Surrogate-model predictions

estimated r2SCAN+rVV10 predicts that tetragonal ZnCN₂(100) covered by tetragonal AlGaAs₂(001) [zincblende (100)] has a separation work of 0.6 J/m2. estimated r2SCAN+rVV10 gives tetragonal CuAl₂(110) covered by tetragonal TiAl(101) a separation work of 3.1 J/m2. estimated r2SCAN+rVV10 predicts that trigonal Te(101̄0) covered by cubic Bi₂Sn₂O₇(110) has a separation work of 0.2 J/m2. estimated r2SCAN+rVV10 gives Fdd2 Y3Ge5(010) on P63/mmc Pm(0001) a separation work of 2.1 J/m2.